Values estimated by a neural network for real and hypothetical materials (not calculations).

A neutral zinc monovacancy in Sr2CuZn2P3 (space group P6_3/mmc, no. 194) (Zn-rich) was studied in ML-DFT-r2SCAN, where its formation energy equals 0.81 eV.
ZrMoO5 (space group P2_1/c, no. 14) was studied in ML-HSE06+D3, where its estimated band gap equals 3.89 eV.
Ge/GaAs0.8125P0.1875 on InAs(001) was studied in ML-HSE06+SOC (remark: this method failed a lab check), where its hole barrier from the first layer into the second equals 0.46 eV.
Within ML-r2SCAN+rVV10 with HSE06 band edges, a tetragonal PbF4 (001)/orthorhombic Sr3As4 (010) junction is found to have a valence offset (film less substrate) of -3.50 eV.
Within ML-DFT-HSE06, Ba3Pb2As4Ge4O17 (space group C2, no. 5) is found to have an estimated band gap of 4.32 eV.
Within ML-DFT-HSE06, Rb2TlZnF6 (space group I4/m, no. 87) is found to have an estimated band gap of 0.84 eV.
Within ML-r2SCAN on a learned potential's paths, selenium diffusion via vacancies in KPd4Se2 (space group Cmmm, no. 65) (path: the easiest) is found to have a migration barrier of 1.31 eV.
Within ML-DFT-r2SCAN, Hf3Mn2V3W (space group C2/m) (remark: without LO-TO splitting) is found to have a highest zone-center phonon of 330 cm⁻¹.
Within ML-r2SCAN+rVV10, Pu2SiGeTe2 (space group P-4m2, no. 115) is found to have a bulk modulus of 57 GPa.
Within ML-DFT-r2SCAN, CdSnB2MoP4O19 (space group Pc, no. 7) is found to have a shear modulus of 42.6 GPa.
V4CuO2(130) (space group Cmcm, no. 63) was studied in ML-DFT-r2SCAN, where its work function equals 3.72 eV.
Within ML-DFT-r2SCAN, Sr3Al2P4(101) (space group C2/c, no. 15) is found to have an ionization energy of 3.93 eV.